Surrogate-model predictions

{"compound": "anatase titanium dioxide", "system": "Cl interstitial paired with Ti-site Be", "method": "ML-estimated HSE06", "binding energy Eb for neutral pair from neutral constituents (energy cost of separating the pair) [eV]": 2.64}
{"compound": "ceria (CeO2)", "space_group": "Fm-3m", "system": "Al on Ce's site next to Ta on Ce's site", "method": "surrogate HSE06", "binding energy Eb for Al_{Ce}[-1] + Ta_{Ce}[-1] -> (Al_{Ce}–Ta_{Ce})[-2] (energy cost of separating the pair) [eV]": 0.25}
{"compound": "ZrSiO4", "space_group": "I41/amd", "system": "Cl on O's site next to K on Zr's site", "method": "ML-estimated HSE06", "binding energy Eb for Cl_{O}[+1] + K_{Zr}[0] -> (Cl_{O}–K_{Zr})[+1] (energy cost of separating the pair) [eV]": 1.13}
{"compound": "h-boron nitride", "space_group": "#194", "system": "Ni interstitial paired with the H interstitial", "method": "ML-HSE06", "binding energy Eb for neutral pair from neutral constituents (energy cost of separating the pair) [eV]": 2.43}
{"compound": "alpha-alumina", "system": "Al-site Si paired with Al-site K", "method": "estimated HSE06", "binding energy Eb for neutral pair from neutral constituents (energy cost of separating the pair) [eV]": 7}
{"compound": "c-indium oxide", "system": "Cl interstitial paired with O-site As", "method": "ML-estimated HSE06", "binding energy Eb for neutral pair from neutral constituents (energy cost of separating the pair) [eV]": 1.43}
{"compound": "baddeleyite-type hafnium oxide", "system": "Li interstitial paired with Hf-site Na", "method": "ML-HSE06", "binding energy Eb for Na_{Hf}[0] + Li_{i}[+1] -> (Na_{Hf}–Li_{i})[+1] (energy cost of separating the pair) [eV]": 0.53}
{"compound": "ZnTe", "space_group": "F-43m", "system": "Lu on Zn's site next to interstitial O", "method": "surrogate HSE06", "binding energy Eb for Fermi level at the conduction band minimum (energy cost of separating the pair) [eV]": 0.35}
{"compound": "wurtzite zinc oxide", "system": "Zn-site Y paired with Zn-site In", "method": "estimated HSE06", "binding energy Eb for In_{Zn}[+1] + Y_{Zn}[+1] -> (In_{Zn}–Y_{Zn})[+2] (energy cost of separating the pair) [eV]": -0.46}
{"compound": "2H-tungsten disulfide", "space_group": "#194", "system": "Ni interstitial paired with W-site Mo", "method": "ML-HSE06", "binding energy Eb for Mo_{W}[0] + Ni_{i}[+1] -> (Mo_{W}–Ni_{i})[+1] (energy cost of separating the pair) [eV]": -0.08}
{"compound": "cubic Y2O3", "space_group": "Ia-3", "system": "Si on O's site next to interstitial Na", "method": "surrogate HSE06", "binding energy Eb for Si_{O}[-2] + Na_{i}[+1] -> (Si_{O}–Na_{i})[-1] (energy cost of separating the pair) [eV]": 1.02}
{"compound": "cubic Sc2O3", "space_group": "Ia-3", "system": "Lu on Sc's site next to a vacancy of Sc", "method": "ML-estimated HSE06", "binding energy Eb for neutral pair from neutral constituents (energy cost of separating the pair) [eV]": 0.16}
{"compound": "zinc-blende gallium arsenide", "space_group": "#216", "system": "Ga-site Hf paired with Ga-site B", "method": "surrogate HSE06", "binding energy Eb for B_{Ga}[0] + Hf_{Ga}[+1] -> (B_{Ga}–Hf_{Ga})[+1] (energy cost of separating the pair) [eV]": 0.03}
{"compound": "4H-silicon carbide", "system": "H interstitial paired with C-site Li", "method": "surrogate HSE06", "binding energy Eb for Li_{C}[-1] + H_{i}[+1] -> (Li_{C}–H_{i})[0] (energy cost of separating the pair) [eV]": 2.51}
{"compound": "hexagonal lanthanum oxide", "space_group": "#164", "system": "vacant O site paired with La-site W", "method": "ML-predicted HSE06", "binding energy Eb for W_{La}[+3] + Vac_{O}[+2] -> (W_{La}–Vac_{O})[+5] (energy cost of separating the pair) [eV]": -0.17}
{"compound": "monoclinic gallium oxide", "system": "Ga-site Sb paired with O-site F", "method": "ML-HSE06", "binding energy Eb for Fermi level at the host's own trapped hole's level (energy cost of separating the pair) [eV]": -1.06}